{"compound": "α-Bi2Ti4O11", "system": "nitrogen-for-oxygen substitution, at the chemical potential limit most favorable to the defect", "method": "ML-r2SCAN with HSE06 band edges", "remark": "further charges may be stable", "charge-state 0 formation energy (E_F at the VB maximum) [eV]": 3.39}
{"compound": "Na7PaSi3O12", "space_group": "P-1, No. 2", "system": "hydrogen in an interstitial position, at the chemical potential limit most favorable to the defect", "method": "ML-r2SCAN with HSE06 band edges", "remark": "further charges may be stable", "charge-state 0 formation energy (E_F at the VB maximum) [eV]": 2.04}
{"compound": "BaYF5", "space_group": "C2/c", "system": "Zr on Y's site, in the growth that favours it most", "method": "ML-r2SCAN with HSE06 band edges", "remark": "further charges may be stable", "charge-state 0 formation energy (E_F at the VB maximum) [eV]": 0.79}
{"compound": "Ga4SnSe2S2", "space_group": "P21, No. 4", "system": "missing tin atom, at the chemical potential limit most favorable to the defect", "method": "ML-r2SCAN with HSE06 band edges", "remark": "further charges may be stable", "charge-state 0 formation energy (E_F at the VB maximum) [eV]": 2.02}
{"compound": "La3AuGeS7", "space_group": "P63, No. 173", "system": "praseodymium-for-lanthanum substitution, at the chemical potential limit most favorable to the defect", "method": "ML-r2SCAN with HSE06 band edges", "remark": "further charges may be stable", "charge-state 0 formation energy (E_F at the VB maximum) [eV]": -0.09}
{"compound": "ordered Hg0.25Cd0.75Te", "space_group": "Amm2, No. 38", "system": "aluminum-for-mercury substitution, at the chemical potential limit most favorable to the defect", "method": "ML-r2SCAN+rVV10 with HSE06 band edges", "remark": "further charges may be stable", "charge-state 0 formation energy (E_F at the VB maximum) [eV]": 0.55}
{"compound": "neptunium chromium iron phosphide (NpCr2Fe2P12)", "space_group": "P21, No. 4", "system": "missing phosphorus atom, at the chemical potential limit most favorable to the defect", "method": "ML-r2SCAN with HSE06 band edges", "remark": "further charges may be stable", "charge-state 0 formation energy (E_F at the VB maximum) [eV]": 2.42}
{"compound": "SrZn2(VO4)2", "space_group": "P21/c, No. 14", "system": "zinc on the strontium site, at the chemical potential limit most favorable to the defect", "method": "ML-r2SCAN with HSE06 band edges", "remark": "further charges may be stable", "charge-state 0 formation energy (E_F at the VB maximum) [eV]": 1.59}
{"compound": "NdOF", "space_group": "P4/nmm", "system": "interstitial Nd, in the growth that favours it most", "method": "ML-r2SCAN with HSE06 band edges", "remark": "further charges may be stable", "charge-state 0 formation energy (E_F at the VB maximum) [eV]": 5.56}
{"compound": "terbium gold oxide (TbAuO3)", "space_group": "C2/c, No. 15", "system": "hydrogen in an interstitial position, at the chemical potential limit most favorable to the defect", "method": "ML-r2SCAN with HSE06 band edges", "remark": "further charges may be stable", "charge-state 0 formation energy (E_F at the VB maximum) [eV]": 1.52}
{"compound": "Ag2TiPSe4", "space_group": "I-4, No. 82", "system": "missing silver atom, at the chemical potential limit most favorable to the defect", "method": "ML-r2SCAN with HSE06 band edges", "remark": "further charges may be stable", "charge-state 0 formation energy (E_F at the VB maximum) [eV]": 0.52}
{"compound": "ordered MgTe0.75S0.25", "space_group": "Pmn21, No. 31", "system": "fluorine-for-sulfur substitution, at the chemical potential limit most favorable to the defect", "method": "ML-r2SCAN+rVV10 with HSE06 band edges", "remark": "further charges may be stable", "charge-state 0 formation energy (E_F at the VB maximum) [eV]": 1.88}
{"compound": "lead tin sulfide (PbSn15S32)", "space_group": "R-3m, No. 166", "system": "missing sulfur atom, at the chemical potential limit most favorable to the defect", "method": "ML-r2SCAN+rVV10 with HSE06 band edges", "remark": "further charges may be stable", "charge-state 0 formation energy (E_F at the VB maximum) [eV]": 1.46}
{"compound": "GeS2", "space_group": "I41/acd", "system": "Se on Ge's site, in the growth that favours it most", "method": "ML-r2SCAN+rVV10 with HSE06 band edges", "remark": "further charges may be stable", "charge-state 0 formation energy (E_F at the VB maximum) [eV]": 1.84}
{"compound": "BaLaAsSe", "space_group": "R3m, No. 160", "system": "selenium on the arsenic site, at the chemical potential limit most favorable to the defect", "method": "ML-r2SCAN+rVV10 with HSE06 band edges", "remark": "further charges may be stable", "charge-state 0 formation energy (E_F at the VB maximum) [eV]": 0.00}
{"compound": "BaGeP2", "space_group": "I-42d, No. 122", "system": "missing phosphorus atom, at the chemical potential limit most favorable to the defect", "method": "ML-r2SCAN with HSE06 band edges", "remark": "further charges may be stable", "charge-state 0 formation energy (E_F at the VB maximum) [eV]": 1.32}